- W2RuIr5 (Amm2): ML-DFT (r2SCAN) formation energy per atom -0.3 eV per atom